Values estimated by a neural network for real and hypothetical materials (not simulated directly).

Zr2As2SeS (Imm2); ML-r²SCAN; bulk modulus: 104 GPa